compound; symmetry; case; theory; remark; result
film of TbN(100) (Fm3̄m) on La₂Si₂O₇(011) (P2₁/c); -; -; ML-r²SCAN+rVV10; this method failed a lab check; work of separation 0.93 J/m²
Na2HgZnBr4; P-4; -; ML-DFT (r2SCAN); -; bulk modulus 12.7 GPa
Y₃Mg₁₃B₂; No. 191; interchange of one B atom and one Mg atom, charge: 0; ML-DFT (r2SCAN); -; energy to exchange two nearby atoms 1.73 eV
V₆Ge₅; No. 12; interchange of one V atom and one Ge atom, charge: 0; ML-DFT (r2SCAN); -; energy to exchange two nearby atoms 2.36 eV
Ba₄Nb₂TeO₁₂; No. 160; Nb vacancy; ML-hybrid DFT (HSE06); further charges may be stable; transition level above valence band (+1/0) 0.71 eV
LaOF(101) (P4/nmm) on MoS₂(0001) (R3m), coincidence cell 2; -; -; ML-r²SCAN+rVV10 with HSE06 band edges; -; valence offset (film less substrate) -1.07 eV
1L MoSe₂ supported on RuO₂(110); -; -; ML-r²SCAN+rVV10; -; unrelaxed work of separation 0.42 J/m²
film of Cs(111) (Im3̄m) on WSe₂(0001) (P6₃/mmc); -; -; ML-r²SCAN+rVV10; this method failed a lab check; work of separation 0.53 J/m²